Surrogate-model predictions for possibly hypothetical materials:

| Compound | Space group | Method | ε″ (interband, 1.5 eV) |
|---|---|---|---|
| La₂₀Ti₃Sn₉ | #166 | ML-r2SCAN | 25.1 |
| Zr₅Al₂Sc₂ | #64 | ML-r2SCAN | 25.2 |
| Mg₄Ga₂Ni₂GeRu₃ | #216 | ML-r2SCAN | 23.3 |
| YPdNb | Pnma | ML-r2SCAN | 28.8 |
| Y₂Rh₃PtSb₄ | #115 | ML-r2SCAN | 15.4 |
| SrMgAgRu₂ | #44 | ML-r2SCAN | 22.3 |
| PbNd₄Te₃ | #65 | ML-r2SCAN | 7.6 |
| Sc4Al4Hg5I2Br2 | P63/mmc | ML-r2SCAN+rVV10 | 15.6 |